Calculated results with some random noise added

crystal; symmetry; system; theory; migration barrier in the (0 0 1) plane [eV]
boron nitride; No. 194; migration of the Al interstitial, hexagonal, +1 charge state; approximate r2SCAN; 0.29